Values estimated by a neural network for materials that may not exist (not first-principles results):

1. two-layer V₂FeTe₆ slab: ML-r²SCAN+rVV10 (remark: this method failed a lab check) work of separation W_sep 0.37 J/m^2
2. two-layer LuAgP₂Se₆ slab: ML-r²SCAN+rVV10 (remark: this method failed a lab check) work of separation W_sep 0.26 J/m^2
3. two-layer Nb₂Te₆I slab: ML-r²SCAN+rVV10 (remark: this method failed a lab check) work of separation W_sep 0.31 J/m^2
4. two-layer FePSe₃ slab: ML-r²SCAN+rVV10 (remark: this method failed a lab check) work of separation W_sep 0.28 J/m^2
5. two-layer ZrSe slab: ML-r²SCAN+rVV10 (remark: this method failed a lab check) work of separation W_sep 0.48 J/m^2
6. two-layer ZrPt₃ slab: ML-r²SCAN+rVV10 (remark: this method failed a lab check) work of separation W_sep 0.44 J/m^2
7. two-layer VS₂Br₂ slab: ML-r²SCAN+rVV10 (remark: this method failed a lab check) work of separation W_sep 0.22 J/m^2
8. two-layer TaTe₂ slab: ML-r²SCAN+rVV10 (remark: this method failed a lab check) work of separation W_sep 0.41 J/m^2
9. two-layer InSbS₃ slab: ML-r²SCAN+rVV10 (remark: this method failed a lab check) work of separation W_sep 0.33 J/m^2
10. two-layer TiGeTe slab: ML-r²SCAN+rVV10 (remark: this method failed a lab check) work of separation W_sep 0.46 J/m^2
11. two-layer HfSeTe slab: ML-r²SCAN+rVV10 (remark: this method failed a lab check) work of separation W_sep 0.29 J/m^2
12. two-layer LaS₃ slab: ML-r²SCAN+rVV10 (remark: this method failed a lab check) work of separation W_sep 0.30 J/m^2